Machine-learning estimates, not calculations

{"formula": "diamond", "case": "H_i defect and interstitial Co side by side", "xc": "estimated HSE06", "binding energy (positive if they attract) (Co_i(+1) + H_i(+1) → Co_i–H_i(+2)) [eV]": -0.73}